Predictions of a model fitted to DFT for known or invented materials (not calculations):

ordered Mg0.2Cd0.8O (11-20) surface (P-6m2) | ML-r²SCAN | surface energy: 0.9 J/m²
Hf7Ti2Hg6 (P-3c1) | ML-r²SCAN | predicted band gap: 0.0 eV
ErPd2Si2 (I4/mmm), (105) surface | ML-r²SCAN | work function: 4.0 eV
Co5Pt4 (Amm2) | ML-r²SCAN | predicted band gap: 0.0 eV
LaCuOS(102) (P4/nmm) on a Cu(100) (Fm-3m) substrate | ML-r2SCAN+rVV10 (remark: this method failed a lab check) | work of separation: 1.6 J/m²
Ni2Rh6B (Pmmm) | ML-r²SCAN | formation energy: 0.0 eV per atom
CuCrO2(1-102) (R-3m) on a SrZrO3(010) (Pnma) substrate | ML-r2SCAN+rVV10 (remark: this method failed a lab check) | work of separation: 1.9 J/m²
MnCoB2 (Amm2) | ML-r²SCAN | shear modulus: 164 GPa
Ag2HgGeTeSe3 (Cm) | ML-r²SCAN | bulk modulus: 44 GPa
amorphous Zn45S42Si13 oxide | ML-r2SCAN+rVV10 (remark: a learned potential made the glass) | formation energy: -2.0 eV/atom
HfPdZn11 (C2/m) | ML-r²SCAN | shear modulus: 58 GPa
amorphous Cu85B8Al7 oxide | ML-r²SCAN (remark: a learned potential made the glass) | static dielectric constant: 12